# Output of a DFT surrogate for possibly hypothetical materials

Q: What does ML-r2SCAN+rVV10 give for Lu3Hf3N2O4 (space group Pmn21)?
A: The total density of states (TDOS) at EF is 0.174 per eV per atom.

Q: What does ML-r2SCAN+rVV10 give for Ni2GeTe5 (space group P-3m1)?
A: The T_vis of a 10 nm film is 22.4 %.

Q: What does ML-r2SCAN give for YMgHfAg (space group P4mm)?
A: The reflectivity at 450 nm is 57.1 %.

Q: What does ML-r2SCAN+rVV10 give for AlP(110)/CsO(011), lattice match 2?
A: The interface dipole Δ is 2.55 eV.

Q: What does ML-r2SCAN give for Ge3Zn2In3 (space group Cmcm)?
A: The volumetric mass density is 6.38 g/cm³.

Task: estimate the ML-r2SCAN shifted to the HSE06 gap result for lithium metaniobate (space group R3m).
Answer: Abbe number Vd 25.8

Task: estimate the ML-r2SCAN shifted to the HSE06 gap result for LuAgSe2 (space group I4/m).
Answer: n (E ∥ c, λ = 589 nm) 3.03

Q: What does ML-r2SCAN+U give for MnMgO3 (space group C2/c) (at 300 kelvin)?
A: The heat-capacity-weighted mean anharmonic linewidth relative to frequency (%) is 0.79.

Q: What does ML-r2SCAN give for Ba2Pd3Ga2 (space group C2/m)?
A: The reflectance trough wavelength is 464 nm.

Task: estimate the ML-r2SCAN result for NbZnIr2 (space group P4/mmm).
Answer: resistivity scaling figure of merit ρλ for the best axis 7.0 ×10⁻¹⁶ Ω m²

Q: What does ML-r2SCAN+rVV10 give for Al3InGaSb5 (space group Imm2) (at 300 K)?
A: The v_median of heat-carrying phonons is 2.14 km/s.

Task: estimate the ML-r2SCAN result for Ag2GeAs2 (space group I-42d).
Answer: C33 92 GPa